Approximate values: calculated results with some random noise added.

Q: What is the approximate HSE06 (+3/+1) CTL above the VBM for the Hf_{In}–Va_{O} pair in InGaZnO4 (indium gallium zinc oxide) (P2/m, no. 10, atomically ordered alloy)? A: about 2.53 eV.
The approximate HSE06 result for the (+1/0) CTL above the VBM of Ca on Al's site next to a vacancy of Al in alpha-Al2O3 (R-3c) (remark: Ca_Al–v_Al(+1) can rearrange into a lower defect; a lower state of Ca_Al–v_Al(+1) may be missing; Ca_Al–v_Al(0) can rearrange into a lower defect; Ca_Al–v_Al can rearrange into a lower defect) is 1.36 eV.
The entry for the Be_{Ga}–C_{O} pair in β-gallium sesquioxide records the approximate r2SCAN (+1/-1) CTL above the VBM as 2.27 eV.
System: the point defect C_{Si} in β-trisilicon tetranitride; functional: approximate r2SCAN; (+1/0) CTL above the VBM: -0.28 eV.
Property: (+1/0) CTL above the VBM; system: Si on Zr's site next to interstitial O in monoclinic ZrO2 (P21/c); approximate r2SCAN value: about 0.49 eV.
In this work, the (+2/+1) CTL above the VBM for the La_{Hf}–La_{Hf} pair in ferroelectric orthorhombic hafnium(IV) oxide (remark: the host may rearrange around La_Hf–La_Hf(+2); the host may rearrange around La_Hf–La_Hf(+1)) at the approximate PBE0 level is about 0.62 eV.
With the approximate HSE06 functional, the (+1/0) CTL above the VBM for the Mn_{Ga}–N_{i} pair in hexagonal gallium mononitride works out to about 0.74 eV.
Approximate HSE06 (+1/-1) CTL above the VBM for Be on Ga's site next to Mg on Ga's site in wurtzite GaN (P63mc) (remark: the host may rearrange around Be_Ga–Mg_Ga(+1)): about -0.04 eV.
Here the (+2/+1) CTL above the VBM for N on O's site next to Y on Hf's site in HfO2 (Pca21) is given by approximate r2SCAN as about 0.7 eV.
The approximate HSE06 value of the (-1/-4) CTL above the VBM for Zr on Hf's site next to a vacancy of Hf in monoclinic HfO2 (P21/c) (remark: the host may rearrange around Zr_Hf–v_Hf(-1); Zr_Hf–v_Hf(-4) may not be converged) is about 1.9 eV.
